# Machine-learning estimates for possibly hypothetical materials (not calculations)

compound, symmetry, method, result
BiTaO4, Cm, ML-r2SCAN meta-GGA, hole effective mass 1.89 m0
orthorhombic Gd₂PuO₆, No. 71, ML-r2SCAN meta-GGA, hole effective mass 2.53 m0
K4Hf4Ag4Te3Se9, P21/m, ML-r2SCAN+rVV10, hole effective mass 0.51 m0
K2Na3TlCl6, C2/m, ML-r2SCAN+rVV10, hole effective mass 2.67 m0
tetragonal K₃AgSe₂, No. 121, ML-r2SCAN+rVV10, hole effective mass 3.5 m0
monoclinic RbMgScTe₃, No. 11, "ML-r2SCAN+rVV10, without spin-orbit coupling, averaged at 300 K, over all directions", direction-averaged hole mass 0.63 m0
orthorhombic CdZnInOF₅, No. 33, "ML-r2SCAN+rVV10, averaged at 300 K", direction-averaged hole mass 5.5 m0
trigonal NaRbSO₄, No. 159, ML-r2SCAN meta-GGA, hole effective mass 8.6 m0
monoclinic Mg₆Si₂NH, No. 14, ML-r2SCAN+rVV10, hole effective mass 0.44 m0
orthorhombic Mn₄V₃In₃Ge₃F₂₈, No. 24, ML-r2SCAN+U, hole effective mass 37 m0
tetragonal Rb₃CaBr₅, No. 140, ML-r2SCAN+rVV10, hole effective mass 3.7 m0
tetragonal Ca₄Se₃S, No. 123, "ML-HSE06 with spin-orbit coupling where it matters, averaged at 300 K, over all directions", ⟨mh*⟩ (HSE06) 0.72 m0